These calculated values have been blurred a little, so none is exact

At the approximate HSE06 level, the Ca–As complex (Ca<sub>Ga</sub>–As<sub>N</sub>) in GaN (remark: As_N–Ca_Ga can rearrange into a lower defect) shows a pair binding energy (energy cost of separating the pair) for (As<sub>N</sub>-Ca<sub>Ga</sub>)<sup>2+</sup> formed from As<sub>N</sub><sup>+</sup> + Ca<sub>Ga</sub><sup>+</sup> of 1.01 eV.
At the approximate HSE06 level, the N–N complex (N<sub>i</sub>–N<sub>i</sub>) in monoclinic HfO<sub>2</sub> (#14) (remark: N_i can rearrange into a lower defect) shows a pair binding energy (energy cost of separating the pair) for (N<sub>i</sub>-N<sub>i</sub>)<sup>0</sup> formed from N<sub>i</sub><sup>0</sup> + N<sub>i</sub><sup>0</sup> of 3.27 eV.